Estimates, from a fitted model

# ML-estimated volume resistivity [μΩ cm]
ZrH₁.₆₆₆Si₀.₂₉₄ 57
Bi₃SSe₂ 199
W2In 48.8
Nb₆FeSnAu₂ 133
AlPt₅ [F4̄3m] 32.7
Si₁₃Ag₁₂Sb₄ [I4̄3m] 65
Sr3Rh4Si13 105
MgCr₂ [Fd3̄m] 64